## Li₃H₃P₂O₈ [No. 12]
ML-r2SCAN results
me*: 0.6 m₀

## Ge₃Bi₂AsS₅ [No. 2]
ML-r²SCAN and r²SCAN+rVV10 results
static dielectric constant: 26

## ReSi on SiGe(110)
ML-r²SCAN with HSE06 band edges results
remark: this method failed a lab check
n-type SBH: 0.7 eV

## C₁₂H₁₄N₂O₁₀Se [No. 2]
ML-HSE06 results
predicted band gap Eg: 3.6 eV